Surrogate-model predictions

{"compound": "2H-WSe2", "system": "first-neighbour pair formed by Nb occupying one W site and Re on the W sublattice", "method": "ML-predicted HSE06", "E_B (neutral) [eV]": 1.45}
{"compound": "α-quartz GeO2", "space_group": "P3121", "system": "substitutional Ga on the Ge sublattice paired with Mg substituting for Ge", "method": "surrogate HSE06", "complex binding energy, Ga_Ge(-1) + Mg_Ge(-1) → Ga_Ge–Mg_Ge(-2) [eV]": -0.17}
{"compound": "beta-Si3N4", "system": "Si monovacancy next to Te on the N sublattice", "method": "surrogate HSE06", "neutral complex dissociation energy [eV]": 9.72}
{"compound": "silicon", "system": "N_Si-Pd_Si pair", "method": "estimated HSE06", "binding energy for E_F pinned at mid-gap [eV]": 1.55}